A fitted model's guesses for known or invented materials (not simulated directly).

BaB4N5H (space group P63)
functional: ML-r²SCAN
G: 73 GPa

Cs9SrPdI8Br (space group P-1)
functional: ML-HSE
predicted bandgap energy: 2.3 eV

SrSiAs2 (space group I-42d), Si migration by the interstitial mechanism, charge: 3, path: the easiest
functional: ML-r2SCAN on a learned potential's paths
diffusion energy barrier: 0.4 eV

NdTaO4 (neodymium orthotantalate) (space group I222), oxygen vacancy
functional: ML-r2SCAN with HSE06 band edges
remark: further charges may be stable; 4f levels left out
(0/+) thermodynamic transition level above the valence band edge: 3.9 eV